Task: estimate the ML-r2SCAN result for a (301) slab of orthorhombic Rh2PtSn3 (Pnma, no. 62).
Answer: γ_surf 1.25 J/m^2

Q: What does ML-HSE06 on a learned potential's paths give for Ga diffusion via vacancies in rhombohedral Ga2O3 (R-3c, no. 167) (ion charge: 3, path: the easiest)?
A: The diffusion barrier is 1.62 eV.

Task: estimate the ML-r2SCAN result for hexagonal Ti4SiAsN2 (P-6m2, no. 187).
Answer: predicted E_gap 0.00 eV

Q: What does ML-r²SCAN+rVV10 give for hexagonal Sm3Zr2Co6B7 (P6_3/mmc, no. 194)?
A: The modulus of elasticity in shear is 101 GPa.